Machine-learning estimates, not calculations

Calculations on Mn on the Hf sublattice immediately neighbouring an extra O atom between lattice sites in polar orthorhombic HfO2 with ML-HSE06 (remark: shallow levels aren't counted) yield a thermodynamic +2/+1 level above the valence band of 0.78 eV.
Calculations on substitutional B on the Si sublattice next to a F_i interstitial in 4H-SiC with ML-estimated HSE06 yield a binding energy associated with B_Si(-1) + F_i(+1) → B_Si–F_i(0) of 1.92 eV.
Calculations on Ag on the B sublattice and Be on the B sublattice side by side in cubic BAs with ML-HSE06 (remark: shallow levels aren't counted) yield a distance of the -1/-2 level below the conduction band of 0.72 eV.
Calculations on a nearest-neighbor pair of Sr on the Zr site and Ag at a Zr site in monoclinic ZrO2 with ML-predicted HSE06 yield a fixed-charge binding energy (q = -1) of 1.24 eV.
With ML-HSE06, we obtain for a vacancy of O next to interstitial Fe in wurtzite BeO [P63mc] a binding energy with the Fermi level at the valence band's top of -2.78 eV.
Calculations on Li on Si's site next to Sc on Si's site in β-Si3N4 with ML-predicted HSE06 (remark: shallow levels aren't counted) yield a +1/0 thermodynamic level (from VBM) of 0.39 eV.
Calculations on the first-neighbour pair formed by the P_O substitutional defect and Nb on the Ga sublattice in β-Ga2O3 with estimated HSE06 yield an energy lowering upon pairing, Nb_Ga(0) + P_O(-1) → Nb_Ga–P_O(-1) of 0.18 eV.
With ML-estimated HSE06, we obtain for the As_N substitutional defect next to substitutional As on the N site in wurtzite AlN a binding energy (positive if they attract) (As_N(+1) + As_N(+1) → As_N–As_N(+2)) of 1.31 eV.